| Compound | Space group | Functional | Remark | Result |
|---|---|---|---|---|
| AuCo gate electrode on a-Al₂O₃ | - | ML-r2SCAN meta-GGA | a learned potential made the glass | work of separation W_sep without relaxation 0.62 J m-2 |
| amorphous barium boron aluminum oxide (B/(Ba+B+Al) = 0.28, Al/(Ba+B+Al) = 0.24) | - | ML-r2SCAN+rVV10 | a learned potential made the glass | modulus of elasticity in tension 47.0 GPa |
| Mg3ZrMoIr11 | P3m1 | ML-r2SCAN meta-GGA | - | plasma frequency ωp 3.65 eV |
| Mg6AgBMo3O11 | P1 | ML-PBEsol+U | - | ε(0) 12.0 |